Surrogate-model predictions

{"compound": "Si3N4(10-10) (P31c) on MgAl2O4(110) (Fd-3m)", "method": "estimated r2SCAN+rVV10", "ideal work of separation (W_sep) [J m-2]": 2.97}
{"compound": "YF3(010) (Pnma) on BaBiO3(111) (C2/m)", "method": "estimated r2SCAN+rVV10", "ideal work of separation (W_sep) [J m-2]": 0.97}